Output of a DFT surrogate (not simulated directly)

crystal	symmetry	functional	result
Hf7B6CN2	Cmmm	ML-r2SCAN	net spin moment 0.000 μB/atom
SrAg$_2$SnTe$_3$S	No. 1	ML-r2SCAN with spin–orbit coupling	spin splitting of the conduction band 43.9 meV
BiGaGe	No. 43	ML-r2SCAN	imaginary part of the interband dielectric function at 3 eV 18.2
Rb$_2$YBiTe$_4$	No. 10	ML-r2SCAN+rVV10	atomisation energy per atom including spin-orbit effects 3.24 eV/atom
BaCe2S4	Pnma	ML-r2SCAN+U shifted to the HSE06 gap	predicted absorption onset energy minus bandgap 0.186 eV
CuCrTaO$_5$	No. 60	ML-r2SCAN	volumetric mass density 7.35 g/cm3
EuAgMo$_2$O$_8$	No. 82	ML-r2SCAN	polaron mass for electrons 5.3 m_e
BaSr$_7$Mn$_3$Pb$_5$O$_{24}$	No. 8	ML-r2SCAN+U	m$_h$* along c 1.25 m_e
Na3Ta2P2IO11	P-6m2	ML-r2SCAN shifted to the HSE06 gap	optical constant n at 589 nm 1.88
Na2SrMoRuF11	P-1	ML-r2SCAN+U shifted to the HSE06 gap	long-wavelength refractive index 1.538
Sr$_2$AuAl$_6$Si$_4$	No. 166	ML-r2SCAN	minimum principal-axis bare plasma energy ħω_p,min 1.62 eV
Mg$_6$RhPd	No. 139	ML-r2SCAN	imaginary part of the interband dielectric function at 0.5 eV 75
La$_3$ONTe$_2$	No. 12	ML-r2SCAN	zero-point energy correction 33.4 meV/atom
cubic KF(100) grown on tetragonal SnO$_2$(100), coincidence cell 2	-	ML-r2SCAN+rVV10 with HSE06 band edges	ΔE$_c$ (KF relative to SnO$_2$) 5.83 eV
Cs$_2$TlCd$_2$Cl$_7$	No. 139	ML-r2SCAN+rVV10	ab-plane hole mass 1.05 m_e
C$_{18}$H$_{24}$N$_2$O$_{10}$P$_2$	No. 2	ML-r2SCAN+rVV10 shifted to the HSE06 gap	direct-transition absorption coefficient α(589 nm) 0.0 per μm